Estimates, from a fitted model

Table. ML-estimated band gap [eV].
Cd0.25Zn0.75In4Sb4Se | 0.45
Cu3TaTe3.88Se0.12 | 1.56
Rb4HgCl6 | 4.25
Hg3O0.3S1.7I2 | 2.09
CoGe3S8 | 2.37
Ga2S2.7Se0.3 | 2.95
Sc3Ti5Al15O37 | 3.78
CsLu7S10.78Te0.22 | 2.00
cubic Mg2CO4 (Fd-3m) | 7.24
CsHf1.82Mo0.18O6 | 3.57
Cs3Tl2SbSe11 | 1.59
Ge0.969Ga0.0086Y0.0174Mo0.005O2 | 4.77
LaFe0.27Zn0.73O3 | 2.00
Y0.7La0.3ScO2Se | 2.89
K4Mg4Si19 | 0.93
Rb2AgAsS4 | 2.16
Li0.1Zn0.9Ge1.73Ga0.27N3 | 3.17
KZr2SbS6 | 1.78
Ag3SbSe4 | 0.71
LaBrO4 | 5.12
AgAl0.98Ga0.02Te2 | 2.19
NbCu3Se0.06S3.94 | 2.57
Bi0.12Al1.88O3 | 5.99
H1.6Li0.4O2 | 3.76
Na2SnGe3O9 | 4.49
Tb0.85Y0.15RhO3 | 1.71
Li8ZnGeSe3S4 | 2.96
Zn0.6Ba0.4Ag2SnSe4 | 1.32
Mo0.9Sb0.1S2 | 1.69
Nd6MgTi0.3Si1.7Se14 | 1.72
Li0.9Zn0.1Ge1.8Ga0.2N3 | 3.67
IrSbS0.85Se0.15 | 1.26